Approximate values from a learned model for known or invented materials.

crystal  functional  remark  work of separation [J/m²]
I4/mmm Ba3In2O6(001) on R-3m BaGeF6(10-10)  ML-r2SCAN+rVV10  this method failed a lab check  0.5